At the ML-r2SCAN+rVV10 level, Li4B9PbS11 in P-1 (temperature: 300) shows a lattice contribution to the thermal conductivity at 300 K (directional average, single isotope per element, r2SCAN + BTE) of 0.89 W/m-K. At the ML-r2SCAN level, Ge37Te35Se28 glass (remark: a learned potential made the glass) shows a static relative permittivity of 18.2.